Estimates, from a fitted model

For each compound: ML-estimated bandgap [eV]; ML-estimated atomic volume [Å³ per atom]; ML-estimated high-frequency dielectric constant
P21/m FeAgI3 = 2.54 32.9 5.1
Ta3Ba2CsS10 = 1.51 25.5 6.9
Al3BaClF10 = 9.02 13.61 2.1
CdS0.2Te0.8 = 1.46 31.5 6.9
BiCl0.3Br0.7 = 0.38 32.7 8
SnH5CI2.16Br0.84N2 = 1.78 20.0 3.9
Mg4KP3 = 1.87 23.2 6.3
Cu1.26Zn0.74O = 1.97 12.34 6.6
SnMgRh4O8 = 1.78 11.43 6.0
SnHgEuSe4 (Ama2, no. 40) = 1.81 28.7 7.7
AgSn0.02Ga0.98S2 = 2.66 21.4 5.8
Cr2CdTe4 = 0.68 27.4 10
BiFe2P3S12 (P63/m, no. 176) = 1.48 21.9 6.9
ordered Zn0.125Hg0.875S = 1.25 24.2 7.9
Cu1.69Ag0.31ZnSnSe4 = 0.99 23.4 9
N0.08As0.92I3 = 2.27 40.5 6.9